Calculated results with some random noise added

According to approximate DFT-HSE06, Sr on Zr's site next to Ti on Zr's site in monoclinic ZrO2 [P21/c] (remark: the host may rearrange around Sr_Zr–Ti_Zr(0); the host may rearrange around Sr_Zr(0)) has a binding energy (positive if they attract) (between neutral defects) of 1.27 eV. According to approximate DFT-HSE06, an interstitial sodium atom complexed with silicon-site germanium in α-quartz O2Si [P3_221, trigonal] has a binding energy (positive if they attract) (Ge_Si(0) + Na_i(+1) → Ge_Si–Na_i(+1)) of -0.32 eV. At the approximate DFT-HSE06 level, tungsten-site tantalum complexed with sulfur-site carbon in 2H-S2W shows a binding energy (positive if they attract) (Fermi level at mid-gap) of -0.73 eV. According to approximate DFT-HSE06, fluorine-site oxygen complexed with fluorine-site oxygen in cubic CaF2 (remark: the host may rearrange around O_F(+1)) has a binding energy (positive if they attract) (O_F(0) + O_F(+1) → O_F–O_F(+1)) of 3.45 eV.